ML-r2SCAN+rVV10 with HSE06 band edges predicts that the CuPd (110)–yttrium oxide (110) interface has a Schottky barrier Φ<sub>n</sub> of 2.8 eV.